Estimates, from a fitted model

# ML-estimated lattice constant c [Å]; ML-estimated shear modulus [GPa]; ML-estimated heat of formation [eV/atom]
Rh2HfSi2 (P-3m1), 7.67, 90, -1.00
Sc0.4Ga0.6N (P63mc), 7.44, 90, -1.22
CdGeAg2 (I-42d), 6.52, 21, 0.02
Ge2O12RbV3 (P63), 7.82, 36, -2.23
Sn5Cu8C4S16O8 (P42/mmc), 12.63, 13, -0.63
Fe14Pr2F (P42/mnm), 5.99, 51, -0.18
NaBeBi (P4/nmm), 7.93, 21, -0.17
MnAs4P3 (R-3m), 12.91, 43, -0.15
ErNi6Ge6 (P6/mmm), 8.09, 73, -0.43
Fe0.019Mn0.361Pb0.43Bi2.19Te4 (R-3m), 43.40, 19, -0.24
GdKSe2 (R-3m), 23.39, 23, -1.98
CuGdGe3 (I4mm), 12.24, 45, -0.49
Nb3SeBr7 (P3m1), 13.42, 17, -1.14
CuLuTbBaO5 (P4mm), 7.05, 66, -3.04
Co7Cr6 (R-3m), 20.40, 100, 0.00
YB3 (P63/mmc), 5.75, 120, -0.62